Rough figures, taken from calculations and perturbed at random

Q: What does approximate HSE06 give for the Sr_Hf-V_O complex in monoclinic HfO2?
A: The binding energy (positive if they attract) (Sr_Hf(-2) + v_O(0) → Sr_Hf–v_O(-2)) is 0.2 eV.

Task: estimate the approximate HSE06 result for the Al_Si-C_i complex in 4H-SiC.
Answer: binding energy for E_F pinned at the valence band's top 1.34 eV

Q: What does approximate r2SCAN give for the +1 state of the interstitial Cl atom in MgO (Fm-3m) (rock-salt)?
A: The migration barrier (in all three dimensions) is 2.58 eV.

Task: estimate the approximate HSE06 result for a single B atom replacing Si and the Ge vacancy side by side in zinc-blende SiGe (F-43m) (an ordered alloy) (remark: B_Si–v_Ge(+1) can rearrange into a lower defect; B_Si–v_Ge(0) can rearrange into a lower defect; at or just beyond a band edge in HSE06).
Answer: energy of the +1/0 transition above the valence band top 0.18 eV

Task: estimate the approximate HSE06 result for Mg on Al's site next to a vacancy of Al in corundum (Al2O3) (remark: Mg_Al–v_Al(+1) can rearrange into a lower defect; the host may rearrange around Mg_Al–v_Al(+1); Mg_Al–v_Al can rearrange into a lower defect; v_Al(+2) can rearrange into a lower defect; the host may rearrange around v_Al(+2); v_Al can rearrange into a lower defect).
Answer: fixed-charge binding energy (q = +1) 0.84 eV

Task: estimate the approximate HSE06 result for one Li atom in place of a host Ga atom directly beside an empty O lattice site in monoclinic Ga2O3.
Answer: thermodynamic charge transition level (+2/+1) from the valence band 0.75 eV

Task: estimate the approximate HSE06 result for a nearest-neighbor pair of Sc on the Zr site and a Cl atom occupying an O site in monoclinic ZrO2 (remark: the host may rearrange around Cl_O(+3)).
Answer: complex binding energy for total charge +2 1.07 eV

Q: What does approximate HSE06 give for a complex of a Pd_Si substitution and an extra, interstitial H atom in silicon?
A: The transition level for +1/0 relative to the VBM is 0.3 eV.

Task: estimate the approximate HSE06 result for lithium in place of one zinc atom next to a missing zinc atom in zinc-blende ZnSe (remark: Li_Zn–v_Zn can rearrange into a lower defect).
Answer: energy of the -1/-2 transition above the valence band top 0.95 eV

Task: estimate the approximate HSE06 result for a vacancy on the B sublattice adjacent to the H_i defect in cubic BAs (F-43m).
Answer: transition level above valence band (-1/-2) 0.84 eV

Q: What does approximate HSE06 give for C on Ga's site next to a vacancy of Ga in α-GaN?
A: The binding energy (positive if they attract) (Fermi level at the valence band's top) is 1.2 eV.

Task: estimate the approximate HSE06 result for a nearest-neighbor pair of a Be_Al substitution and a Be_Al substitution in zinc-blende AlAs.
Answer: Fermi-level-dependent binding energy at the conduction band's bottom -0.24 eV